barium gold chromium oxide Ba5AuCr2O (Cmc2_1) / ML-r²SCAN+rVV10 / mean sound velocity vm: 1.45 km/s
Si3Ag10Pt2Pb5O20 (I-42m) / ML-r²SCAN+rVV10 / average volume per atom: 14.6 Å³/atom
Sr3Zn4P4 (Immm) / ML-DFT (r2SCAN) / bulk modulus B: 63 GPa
cubic InSb(110) covered by orthorhombic Sr3As4(010) / ML-r²SCAN+rVV10 / smallest cross-interface atomic separation: 2.71 Å
Ca5Fe2Si3O14 (C2/c) / ML-r²SCAN shifted to the HSE06 gap / long-wavelength refractive-index anisotropy: 0.042
HgPo (Fm-3m) / ML-DFT (r2SCAN) / magnetic moment per atom: 0.000 μB/atom
iridium ruthenium fluoride IrRuF6 (P3_1) / ML-DFT (r2SCAN) / m* of holes parallel to the (001) plane: 11.4 mₑ
Sb3CO6 (P-1) / ML-r²SCAN+rVV10 shifted to the HSE06 gap / Abbe no.: 19.4
Sn15H18N2O (P-1) / ML-r²SCAN + SOC / coefficient α of the SOC-induced valence-band spin splitting: 0.0000 eV Å
AcYCN2O2 (C2221) / ML-r²SCAN + SOC / r2SCAN gap with SOC: 3.86 eV
C14H14CuAs4O6 (P-1) / ML-r²SCAN+rVV10 / energy separation to the next conduction band of the same spin: 0.76 eV
molybdenum neptunium fluoride MoNpF6 (R-3) / ML-r²SCAN+U / elastic modulus: 37.4 GPa